ML estimates for known or invented materials

Ag3K3P2 (space group R-3m)
functional: ML-HSE06
predicted band gap with spin-orbit coupling: 1.73 eV